ML-r2SCAN gives Zn2BSbO6 in R3 an estimated band-gap energy of 2.84 eV.
ML-HSE06 + SOC predicts that the junction between MgSeTe (Te fraction 0.9375) and HgCdTe (Hg fraction 0.1875) on CdTe(001) (remark: this method failed a lab check) has a VBM of MgSe0.0625Te0.9375 relative to Hg0.1875Cd0.8125Te of -0.74 eV.
ML-DD-RSH-CAM with spin-orbit coupling gives Na3Au5S4 in I-42m an estimated band-gap energy of 3.21 eV.
ML-HSE06 gives a nitrogen-on-lithium antisite defect in LiAcNbN3 in C2/c (remark: further charges may be stable) a (0/-1) CTL above the VBM of 1.58 eV.
ML-r2SCAN+U gives the (010) surface of Ca2ZrVO6 in C2/m a γ_surf of 1.19 J/m2.
ML-HSE06 gives the (211) facet of RaS in Pm-3m (from the bulk band edges) an ionization energy of 4.47 eV.
ML-r2SCAN+rVV10 with HSE06 band edges gives R-3m Bi2Te3 (0001) covered by Fm-3m Rh (100) (remark: this method failed a lab check) an n-type SBH of -0.54 eV.
ML-r2SCAN predicts that the TiPd/a-SiO2 interface (remark: a learned potential made the glass; this method failed a lab check) has a gate electrode EWF of 4.11 eV.